Surrogate-model predictions

| Crystal | Functional | Remark | Work of separation [J/m^2] |
|---|---|---|---|
| MoP(10-11)/Ba2ZnN2(101) interface | ML-predicted r2SCAN+rVV10 | this method failed a lab check: work of separation | 1.28 |
| YGa2(0001)/Rb2PtS2(001) interface | ML-predicted r2SCAN+rVV10 | this method failed a lab check: work of separation | 0.45 |
| PbO(100)/BaPdS2(010) interface | ML-predicted r2SCAN+rVV10 | - | 0.47 |
| ZrS2(0001)/Ba2ZnN2(101) interface | ML-predicted r2SCAN+rVV10 | - | 0.7 |
| NiS(02-21)/LaYO3(100) interface | ML-predicted r2SCAN+rVV10 | this method failed a lab check: work of separation | 1.15 |
| Mo3Te4(01-12)/ferroelectric orthorhombic ZrO2(110) interface | ML-predicted r2SCAN+rVV10 | this method failed a lab check: work of separation | 0.7 |
| SrSn2As2(0001)/NiAl(110) interface | ML-predicted r2SCAN+rVV10 | - | 1.04 |
| P4/mmm TiAl(101) on Cmcm YGe(001) | ML-predicted r2SCAN+rVV10 | - | 2.21 |
| tetragonal MoO2(101)/DyH2(111) interface | ML-predicted r2SCAN+rVV10 | - | 2.61 |
| P63/mmc Be(10-11) on Pm-3m TiRe(100) | ML-predicted r2SCAN+rVV10 | - | 4.99 |
| Pd(001)/B-ended ZrB2(0001) (aluminium diboride type) | ML-predicted r2SCAN+rVV10 | this method has passed no lab check, and failed one on pairs that react | 4.77 |
| cubic GeTe(100)/CaMg2Sb2(0001) interface | ML-predicted r2SCAN+rVV10 | - | 0.71 |
| NiSb(0001)/Ti5Se4(110) interface | ML-predicted r2SCAN+rVV10 | - | 1.92 |
| ScTaO4(110)/Li2Se(110) interface | ML-predicted r2SCAN+rVV10 | - | 0.67 |
| Pm-3m CuAu3(110) on P-3m1 La2O3(01-11) | ML-predicted r2SCAN+rVV10 | this method failed a lab check: work of separation | 1.02 |
| Au(100)/MoP(10-11) interface | ML-predicted r2SCAN+rVV10 | - | 2.71 |
| MgO(100)/AgCl(100) interface | ML-predicted r2SCAN+rVV10 | - | 0.5 |
| ZrIr3(100)/Si(100) interface | ML-predicted r2SCAN+rVV10 | this method failed a lab check: work of separation | 5.86 |
| VNi3(112)/Nb3Pt(110) interface | ML-predicted r2SCAN+rVV10 | - | 4.56 |
| In(101)/Cu2CdGeSe4(001) interface | ML-predicted r2SCAN+rVV10 | this method failed a lab check: work of separation | 0.63 |
| Pm-3m YZn(100) on Pnma TiSi(210) | ML-predicted r2SCAN+rVV10 | - | 2.58 |
| Pd(111) on Si2N2O(010) (sinoite structure) | ML-predicted r2SCAN+rVV10 | this method failed its lab check | 2.13 |
| GaP(110)/Y2O3(110) interface | ML-predicted r2SCAN+rVV10 | - | 1.52 |
| NiAl(110)/V2C(110) (ζ-Fe2N type) | ML-predicted r2SCAN+rVV10 | this method has passed no lab check, and failed one on pairs that react | 3.59 |